Machine-learned estimates follow: all values approximate what the named method would give, and none is a calculation or measurement. Some random noise has been added.

Turning to one Sc atom adsorbed on the sheet and substitutional Bi on the Se site side by side in monolayer MoSe2, the ML-estimated HSE06 pair binding energy (neutral charge states, negative if unbound) amounts to 1.0 eV.
For a pair of adjacent defects in α-quartz SiO2 comprising a single Ga atom replacing Si and the Sc-on-Si substitution, the binding energy (drop in energy from two distant neutral defects to one neutral pair) expected from ML-estimated HSE06 is 0.64 eV.
The entry for the Ag-on-Ga substitution and W substituting for Ga on neighbouring sites in wurtzite GaN records the ML-estimated HSE06 binding energy (energy released when two neutral defects form a neutral pair) as about 1.5 eV.
For C on the Be sublattice in the first coordination shell of Si occupying one Be site in BeO, the ML-estimated HSE06 pair binding energy (energy of the isolated neutral defects minus that of the neutral pair) is 0.42 eV.
For a system consisting of the Pd-on-Be substitution directly beside one Zn atom in place of a host Be atom in BeO (P63mc), the ML-estimated HSE06 binding energy (separated minus paired, all defects neutral) is 1.7 eV.
When Fe occupying one Ga site in the first coordination shell of a single Ge atom replacing Ga in wurtzite GaN (remark: all defects neutral) is treated with ML-estimated HSE06, the pair binding energy is about 0.74 eV.
